Machine-learning estimates.

With ML-DFT (r2SCAN), we obtain for orthorhombic La2ThSe5 [Pnma] an elastic tensor component C12 of 45 GPa.
Calculations on monoclinic Mg8NiZn2 [C2/m] with ML-DFT (r2SCAN) yield an elastic tensor component C12 of 31 GPa.
Calculations on CaAl2Co8C4S [Pmmm] with ML-DFT (r2SCAN) yield an elastic tensor component C12 of 109 GPa.
With ML-DFT (r2SCAN), we obtain for Rb2SrV2O6 [P21/c] an elastic tensor component C12 of 38 GPa.